# A fitted model's guesses (not simulated directly)

| Formula | Symmetry | Case | Theory | Remark | Result |
|---|---|---|---|---|---|
| Mg2CdP2 (1 1 0) surface | I-42d | - | ML-r²SCAN | - | surface energy per unit area 0.73 J m⁻² |
| Cu2GeTe3 (121) (Imm2) deposited on V2O5 (001) (P21/m) | - | - | ML-r2SCAN+rVV10 | this method failed a lab check | interface separation energy 0.58 J m⁻² |
| Ge0.49Te0.38As0.13 glass | - | - | ML-HSE | a learned potential made the glass | predicted energy gap excluding band tails 1.28 eV |
| Gd2NF3 | Ibam | - | ML-r²SCAN | - | hole effective mass 2.00 m_0 |
| Pr7Zr3C3Br19 | Cm | - | ML-r2SCAN+rVV10 | 4f levels left out | predicted electronic band gap 0.75 eV |
| ThNiSn | F-43m | T/K = 300 | ML-r²SCAN | - | lattice thermal conductivity without isotope scattering 6.7 W/(m K) |
| ErNiGe2 | Cmcm | - | ML-r²SCAN | - | formation energy from the elements -0.71 eV per atom |
| LuRu deposited on a-HfO2 | - | - | ML-r²SCAN | a learned potential made the glass | unrelaxed interfacial separation energy per unit area 3.56 J m⁻² |